Crystal & Space group & System & Functional & Remark & Defect formation energy of the 0 charge state for E$_F$ at the valence band edge [eV] \\
\hline
Rb12V3Cu3W2O21 & C2/c & Rb vacancy, in the growth that favours it most & ML-r2SCAN with HSE06 band edges & further charges may be stable & 1.0 \\